Estimates, from a fitted model

For each compound: ML-estimated band gap [eV]; ML-estimated volume modulus [gigapascals]
Sr2AlBiO5 | 3.4 88
Sn3N2 | 0.76 58
TiCuS2 | 0.79 81
Ge(SO3)2 | 5.8 20.5
In1.32Ga0.68CuS3.5 | 1.8 63
Sr3Ge(BiSe4)2 | 0.9 39.3
cubic Cu1.77Rb0.15O0.99N0.09 (Pn-3m) | 2.1 83
RbSe3InHg | 2.1 21.7
Cs2Sn3(BiS5)2 | 1.8 24.4
CaZrP1.98As0.02O8 | 5.8 86
EuYO3 | 3.9 146
monoclinic CaIr0.75Ti0.25O3 (C2/m) | 0.37 169
LuMg2AgO4 | 3.6 134
AsCa2F | 2.0 52
Zn3InAgSe0.4S4.6 | 2.4 61
SrMgSO | 4.2 73
Cs2Ag0.7K0.3BiBr6 | 2.2 21.3
Lu0.9Gd0.1BO3 | 6.8 168
CuAg2S6Pb2 | 0.75 54
CsPbI0.38Br2.62 | 2.3 14.6
V2Tl4S11 | 1.5 23.9
W0.4Mo0.6S2 | 2.0 54
Mo0.9Ge0.1Se2 | 1.4 45.5
Ag0.8816Rb0.0464K2.07YF6 | 5.6 44.9